Estimates, from a fitted model

For each compound: ML-estimated ΔH_f [eV/atom]; ML-estimated volume per atom [Å³]
W6NiO13: -1.93, 10.8
Ti2Mo3Pd3O16: -1.92, 12.5
Sn4Cu3CaO12: -1.77, 11.0
Yb4Cd2In6S17: -1.24, 23
MoSnO3: -1.77, 14.1
Zr2Pt7: -0.99, 15.8
TlMg2: -0.09, 23
selenium tetrafluoride (SeF4): -1.68, 15.7
Cu4V3: 0.06, 12.7
HoO: -3.12, 13.8
Pb3Ti5: -0.27, 19.9
CrH2: -0.05, 6.8
CoGa8Pr2: -0.51, 18.9
NaF0.98Br0.02: -2.97, 12.8
Ni3As (P-3c1): -0.31, 11.7
RuC: 0.11, 9.8